{"compound": "HfTiSnC", "space_group": "P-6m2", "method": "ML-r²SCAN", "resistivity at 300 K [μΩ cm]": 16}
{"compound": "CoCu", "space_group": "Im-3m", "method": "ML-r²SCAN", "resistivity at 300 K [μΩ cm]": 3.1}